Fr2CeAg2Te4 [C2/m], (10-2) face by ML-r2SCAN+rVV10 -> IP 3.96 eV
TaGe2 on top of 3C-SiC(100) by ML-DFT (r2SCAN) -> specific interface energy γi 2.27 J/m^2
amorphous Sc1O1.29N0.14 on GaN by ML-r2SCAN with hybrid band edges (remark: a learned potential made the glass; this method failed a lab check) -> conduction band discontinuity (Sc1O1.29N0.14 relative to GaN) 1.50 eV
Ba4W3O12 [R-3m] by ML-r2SCAN+rVV10 -> shear modulus of elasticity 59 GPa
LaGa0.25Sc0.75O3/SrTi0.25Ge0.75O3 heterostructure, (001) orientation, at the in-plane lattice constant of SrTiO3 by an ML model of a dielectric-dependent hybrid+SOC (remark: this method failed a lab check) -> VBO (LaGa0.25Sc0.75O3 relative to SrTi0.25Ge0.75O3) -0.07 eV
KNa3Mn3ZnBr4Cl8 [P21/m] by ML-r2SCAN+rVV10 -> me* 0.73 m_0
Cs2NdTbTe4 [C2/m] by ML-r2SCAN and r2SCAN+rVV10 -> total (electronic + ionic) dielectric constant 12.4
Pr15I2Br3O20 [R3] by ML-hybrid DFT (HSE06) (remark: without LO-TO splitting) -> maximum zone-center phonon frequency (no LO-TO splitting) 583 cm⁻¹
ReVMo2B4 [Pm], (001) face by ML-RPBE -> P adsorption energy (RPBE) -1.74 eV
ZnCdSe (Zn fraction 0.1875)/Cd0.875Mg0.125S0.625Se0.375 heterostructure, (001) orientation, at the in-plane lattice constant of Zn0.5Mg0.5Se by ML-HSE06+SOC (remark: this method failed a lab check) -> VBO (Zn0.1875Cd0.8125Se relative to Cd0.875Mg0.125S0.625Se0.375) 0.45 eV
a-Ge–Al–Mg–O (19.1 at.% Ge, 12 at.% Al, 6.4 at.% Mg and 62.5 at.% O) by ML-r2SCAN+rVV10 (remark: a learned potential made the glass) -> mass density (ρ) 3.87 g/cm3
β-Al1.5In0.25Ga0.25O3/β-Al0.75In0.25GaO3 heterostructure, (001) orientation, at the in-plane lattice constant of β-Ga2O3 by an ML model of a dielectric-dependent hybrid+SOC (remark: this method failed a lab check) -> VBO (β-Al1.5In0.25Ga0.25O3 relative to β-Al0.75In0.25GaO3) -0.26 eV